## CrO₃ in P2₁/c, no. 14, As substitutional on Cr
ML-r2SCAN, against HSE06's band edges results
ionization energy of the deepest defect level, measured from the nearer band edge: 1.45 eV